Machine-learning estimates, not calculations

- diamond cubic silicon (space group Fd3̄m), vanadium at an interstitial site adjacent to a substitutional C impurity: ML-predicted HSE06 pair binding energy (Fermi energy at the conduction band edge, > 0 is attractive) 0.26 eV
- wurtzite GaN, complex of substitutional Cu on the Ga sublattice and Zr at a Ga site: ML-predicted HSE06 stabilization energy of the pair in Cu_Ga(-1) + Zr_Ga(+1) → Cu_Ga–Zr_Ga(0) 0.63 eV
- β-Ga2O3, complex of As replacing an O atom and interstitial C: ML-estimated HSE06 binding energy (positive if they attract) (between neutral defects) 1.6 eV
- monoclinic HfO2 (space group P21/c), Be_Hf-Sc_Hf complex: ML-predicted HSE06 binding energy (positive if they attract) (Be_Hf(-2) + Sc_Hf(-1) → Be_Hf–Sc_Hf(-3)) -0.24 eV
- α-Al2O3, first-neighbour pair formed by substitutional Ba on the Al site and the Sb-on-Al substitution: ML-predicted HSE06 equilibrium binding energy at the valence band's top -0.46 eV
- Si2N2O (space group Cmc21), diffusing Al interstitials [-1], orthorhombic: ML-estimated HSE06 diffusion barrier 1.39 eV
- monoclinic ZrO2 (space group P21/c), single N atom replacing O paired with W substituting for Zr at nearest-neighbour distance: estimated HSE06 binding energy (positive if they attract) (N_O(-1) + W_Zr(+1) → N_O–W_Zr(0)) 0.75 eV
- SiC (space group F-43m), vacancy-assisted I on Si sites (with V_Si) [+1], 3C: ML-predicted HSE06 migration energy 5.86 eV
- alpha-CaF2, first-neighbour pair formed by Mg on the Ca sublattice and one Ag atom in place of a host Ca atom: estimated HSE06 reaction energy gain for Ag_Ca(-1) + Mg_Ca(-1) → Ag_Ca–Mg_Ca(-2) 0.14 eV
- α-quartz SiO2 (space group P3221), 1NN complex of one Al atom in place of a host Si atom with Sb occupying one Si site: surrogate HSE06 energy gain upon Al_Si(-1) + Sb_Si(-1) → Al_Si–Sb_Si(-2) -0.72 eV
- HfZrO4, interstitially diffusing Ta, q = 0, ordered ferroelectric: estimated HSE06 long-range migration barrier 1.95 eV
- germanium, substitutional B on the Ge sublattice paired with Sb substituting for Ge: surrogate HSE06 binding energy at E_F = the conduction band's bottom 0.34 eV
- bixbyite In2O3 (space group Ia-3), first-neighbour pair formed by one Ca atom in place of a host In atom and a single In vacancy: estimated HSE06 binding energy for Ca_In(-1) + v_In(0) → Ca_In–v_In(-1) 0.55 eV
- La2O3 (space group P-3m1), 0 state of Mg interstitial, hexagonal: ML-predicted HSE06 migration energy 0.95 eV
- 2H-AlN, C on Al's site next to Re on Al's site: estimated HSE06 (remark: shallow levels aren't counted) transition level above valence band (+4/+3) 0.2 eV
- β-Si3N4, Hf substituting for Si and Lu on the Si sublattice on neighbouring sites: surrogate HSE06 (remark: shallow levels aren't counted) ε(0/-1) referenced to the valence band edge 0.98 eV